# A fitted model's guesses for real and hypothetical materials (not calculations)

CdHgIrRhS5 in P2_1/c by ML-r2SCAN+rVV10 and r2SCAN => hole polaron binding 12.3 meV